Machine-learning estimates, not calculations

{"formula": "Pm3̄m TmAu(111) covered by P6₃/mmc Sm(0001)", "xc": "ML-estimated r2SCAN+rVV10", "work of separation [J m⁻²]": 2.33}
{"formula": "I4/mmm TiH₂(101) covered by Pm3̄m TmAu(110)", "xc": "ML-estimated r2SCAN+rVV10", "work of separation [J m⁻²]": 1.9}
{"formula": "R3̄ CrI₃(0001) covered by Im3̄m Fe(111)", "xc": "ML-estimated r2SCAN+rVV10", "remark": "this method failed a lab check: work of separation", "work of separation [J m⁻²]": 1.09}
{"formula": "C2/m CuAl(112̄) covered by Fm3̄m Ni(110)", "xc": "ML-estimated r2SCAN+rVV10", "work of separation [J m⁻²]": 4.31}
{"formula": "R3̄ MnTiO₃(101̄4) covered by P4/nmm Ba₂OTe(001)", "xc": "ML-estimated r2SCAN+rVV10", "work of separation [J m⁻²]": 0.57}
{"formula": "Pmn2₁ Cu₃AsS₄(010) covered by Cmcm CrB(010)", "xc": "ML-estimated r2SCAN+rVV10", "remark": "this method failed a lab check: work of separation", "work of separation [J m⁻²]": 2.84}
{"formula": "Ca(111) coating on anti-rutile-type Ti₂N(101)", "xc": "ML-estimated r2SCAN+rVV10", "remark": "this method has passed no lab check, and failed one on pairs that react", "work of separation [J m⁻²]": 1.76}
{"formula": "F4̄3m CdSe(100) covered by Fm3̄m Co₂MnSn(100)", "xc": "ML-estimated r2SCAN+rVV10", "remark": "this method failed a lab check: work of separation", "work of separation [J m⁻²]": 2.22}
{"formula": "P6₃/mmc Ti₃SiC₂(0001) covered by Fm3̄m Ir₂P(111)", "xc": "ML-estimated r2SCAN+rVV10", "work of separation [J m⁻²]": 5.33}
{"formula": "P63/m Nb3Se4(10-10) on P21/c SrBiO3(010)", "xc": "ML-estimated r2SCAN+rVV10", "remark": "this method failed a lab check: work of separation", "work of separation [J m⁻²]": 2.37}
{"formula": "Pnma Sb₂S₃(100) covered by I4/mcm Ir₃Si(001)", "xc": "ML-estimated r2SCAN+rVV10", "remark": "this method failed a lab check: work of separation", "work of separation [J m⁻²]": 2.17}
{"formula": "P6/mmm LaCu2(0001) on Fm-3m PbSe(111)", "xc": "ML-estimated r2SCAN+rVV10", "remark": "this method failed a lab check: work of separation", "work of separation [J m⁻²]": 1.73}
{"formula": "Fddd Ag₂SO₄(111) covered by P6₃/mmc Pt₂Si₃(0001)", "xc": "ML-estimated r2SCAN+rVV10", "remark": "this method failed a lab check: work of separation", "work of separation [J m⁻²]": 1.46}
{"formula": "F4̄3m GaP(100) covered by Cmc2₁ Sr₂Nb₂O₇(010)", "xc": "ML-estimated r2SCAN+rVV10", "work of separation [J m⁻²]": 0.61}
{"formula": "Fd3̄m YNi₂(100) covered by Cmcm ZrSi₂(001)", "xc": "ML-estimated r2SCAN+rVV10", "work of separation [J m⁻²]": 3.25}
{"formula": "Y(0001) coating on Ti-ended Mn5Si3-type Ti₅Si₃(101̄1)", "xc": "ML-estimated r2SCAN+rVV10", "remark": "this method has passed no lab check, and failed one on pairs that react", "work of separation [J m⁻²]": 2.84}
{"formula": "Fm3̄m Ni(110) covered by P6/mmm TaB₂(101̄1)", "xc": "ML-estimated r2SCAN+rVV10", "work of separation [J m⁻²]": 3.71}
{"formula": "P63/mmc Ti2AlN(0001) on P6/mmm TiB2(10-11)", "xc": "ML-estimated r2SCAN+rVV10", "work of separation [J m⁻²]": 4.72}
{"formula": "Pnma GeS(100) covered by Pm3̄m MgPd(110)", "xc": "ML-estimated r2SCAN+rVV10", "remark": "this method failed a lab check: work of separation", "work of separation [J m⁻²]": 1.26}
{"formula": "Au(111) on LiAlO2(100) (γ-LiAlO2 structure)", "xc": "ML-estimated r2SCAN+rVV10", "remark": "this method failed a lab check: a work of adhesion's change between two substrates", "work of separation [J m⁻²]": 0.52}
{"formula": "P2₁/c As₂Se₃(010) covered by Fm3̄m BaF₂(110)", "xc": "ML-estimated r2SCAN+rVV10", "work of separation [J m⁻²]": 0.35}
{"formula": "Pm3̄m BaZrO₃(110) covered by Pnma Na₂S₅(110)", "xc": "ML-estimated r2SCAN+rVV10", "work of separation [J m⁻²]": 0.7}
{"formula": "P42/ncm AuBr(001) on Fddd Sc2S3(001)", "xc": "ML-estimated r2SCAN+rVV10", "work of separation [J m⁻²]": 0.28}
{"formula": "Fm3̄m YSb(100) covered by Immm V₃B₄(001)", "xc": "ML-estimated r2SCAN+rVV10", "work of separation [J m⁻²]": 3.08}